Estimates, from a fitted model

# ML-estimated Debye temperature [K]; ML-estimated volume per atom [Å³]; ML-estimated highest zone-centre phonon frequency [cm⁻¹]; ML-estimated thermal conductivity [W/(m K)]; ML-estimated formation energy [eV per atom]
BaBi2S2 169 30.6 257 3.3 -1.04
LaCuPO 346 16.69 428 2.9 -2.01
PdOs (Pm-3m) 368 14.20 203 73 0.14
K3B3P4 276 23.6 1176 5.0 -0.40
Pr0.98Sb0.81Te1.17Se0.04 219 29.9 171 7.9 -1.35
NdYS3 304 23.0 337 1.6 -2.37
YO3 (Cmcm, No. 63) 450 11.85 972 3.6 -2.54
Ir0.873Rh0.027Sb0.84Se 306 19.63 257 6.9 -0.56
Al2Pd5Se 248 15.27 314 14 -0.72
Cr0.99Fe0.01O2 721 9.48 695 12 -2.08
KMgO (P4/nmm) 349 21.1 496 23 -1.69
Gd4HgIr 177 26.7 162 1.1 -0.55
Nd4MnAl6Ge6 (Im-3m, No. 229) 319 19.80 343 9 -0.61
Zn3N1.95O0.05 428 11.69 616 6.6 -0.11
BaPb5 121 32.3 99.9 9 -0.34
NbHo 203 23.6 149 20 0.00